Estimates, from a fitted model

Columns: ML-estimated band gap [electronvolts]; ML-estimated atomic volume [Å³]; ML-estimated heat of formation [eV/atom]; ML-estimated bulk modulus B [GPa]; ML-estimated Debye temperature [kelvin]
As0.1P0.9 | 0.39 19.95 -0.04 27 303
tetragonal Tl4Pb0.92P0.08Te3 (I4/mcm, No. 140) | 0.30 32.0 -0.29 28 119
CaCl1.25I0.75 | 6.54 33.1 -2.41 18 179
SnPtO | 0.75 15.75 -1.07 180 304
Ca0.57Sn0.43O | 2.71 16.95 -2.47 50 321
tetragonal Ba3La2SO5 (P4/mmm, No. 123) | 3.79 21.2 -3.19 72 272
Ga1.14Co0.86O3 | 2.24 9.85 -1.85 210 553
La3NdAg4O8 | 3.43 18.55 -2.38 90 257
cubic In0.23Ga0.77P (F-43m, No. 216) | 2.22 21.4 -0.48 80 400
MgMnP2O7 (C2) | 5.98 11.07 -2.70 90 563
YSBr | 3.85 28.7 -2.33 25 209
ZnHgSeBr | 2.27 26.6 -0.63 27 136
Cs2V3H5O11 | 3.06 14.17 -1.90 23 252
BeTe0.3S0.7 | 3.36 16.67 -0.96 90 498
Sr2LiCN2Cl3 | 5.16 19.27 -1.74 37 266
Zn0.4Mg0.6H8C2O8 | 5.34 9.45 -1.28 23 372